Estimates from a network trained on simulations for possibly hypothetical materials (not calculations).

crystal & space group & method & cohesive energy per atom with spin-orbit coupling (SOC) [eV/atom] \\
\hline
La3Rh4Sn4 & #217 & ML-r2SCAN meta-GGA & 4.88 \\
Pd5HgAs & #123 & ML-r2SCAN meta-GGA & 3.76 \\
Ca5Ir4Cu & #123 & ML-r2SCAN meta-GGA & 4.15 \\
U2PaTi6Se3 & #8 & ML-r2SCAN meta-GGA & 4.96 \\
Ba3Ga2Au7 & #10 & ML-r2SCAN meta-GGA & 3.68 \\
Cu4Ir7Ge6 & #229 & ML-r2SCAN meta-GGA & 5.01 \\
Ru2BiP3 & #148 & ML-r2SCAN+rVV10 & 4.62 \\
Ba2Ta5Fe6 & #166 & ML-r2SCAN meta-GGA & 5.10 \\
Ca4GaIrSi2 & P-6m2 & ML-r2SCAN meta-GGA & 3.94 \\
Na2SbB3O8 & P21/c & ML-r2SCAN meta-GGA & 5.58 \\
LaNi4Au3 & #123 & ML-r2SCAN meta-GGA & 4.30 \\
TiMnCu4In2 & #123 & ML-r2SCAN meta-GGA & 3.63 \\
Sr6RhO2Br3 & C2/m & ML-r2SCAN+rVV10 & 4.18 \\
Ba3CaAsCoO9 & #186 & ML-r2SCAN meta-GGA & 5.09 \\
Y3MgCu2Ag12 & #47 & ML-r2SCAN meta-GGA & 3.32 \\
Zr7Ta8W & Fm-3m & ML-r2SCAN meta-GGA & 6.60 \\
CaTiNbIr2 & #119 & ML-r2SCAN meta-GGA & 5.87 \\
Sr2Pd4AuPt3 & #115 & ML-r2SCAN meta-GGA & 4.39 \\
La16Be3Zn21P32 & #13 & ML-r2SCAN+rVV10 & 4.22 \\
In3Nb4W & #123 & ML-r2SCAN meta-GGA & 5.00 \\
Sc4MnIn5 & #123 & ML-r2SCAN meta-GGA & 3.51 \\
Fe4Pd7Ni & R-3m & ML-r2SCAN meta-GGA & 4.44 \\
Zr4V3WCu4 & #38 & ML-r2SCAN meta-GGA & 5.06 \\
TlBSe2S & #6 & ML-r2SCAN+rVV10 & 3.58 \\
Sc8AsAu2 & #71 & ML-r2SCAN meta-GGA & 4.43 \\
ScNi2P & #194 & ML-r2SCAN meta-GGA & 5.08 \\
LaAgRuSn & #216 & ML-r2SCAN meta-GGA & 4.22 \\
TaFe12 & #85 & ML-r2SCAN meta-GGA & 4.81 \\
Hf5VIr4 & #123 & ML-r2SCAN meta-GGA & 6.85 \\
NiScSe4 & #10 & ML-r2SCAN meta-GGA & 3.90 \\
PdTeBr2 & P21/m & ML-r2SCAN+rVV10 & 2.79 \\
ZrPtRhIr & #164 & ML-r2SCAN meta-GGA & 6.43 \\